compound	space group	theory	plasma frequency ωp [eV]
Ba2InGa3AsPd6Au7	P-4m2	ML-DFT-r2SCAN	4.12